Estimates, from a fitted model

# ML-estimated Young's modulus [GPa]; ML-estimated bulk modulus [GPa]
Ti$_{0.36}$Nb$_{0.215}$Ta$_{0.215}$V$_{0.21}$C is 490, 275
Fe$_{3.53}$Al$_{0.47}$C$_{0.86}$ is 210, 175
Ti6AlGeC4 [P63/mmc] is 310, 166
Si0.92Ga0.08 is 130, 88
Nd$_{1.9}$Gd$_{0.1}$O$_{3}$ is 140, 136
Ge$_{6}$Y is 110, 76
Mn$_{0.75}$Fe$_{0.25}$CoSi [Pnma, orthorhombic] is 230, 166
ZrMn$_{5.9}$Ag$_{0.1}$Sn$_{6}$ is 130, 83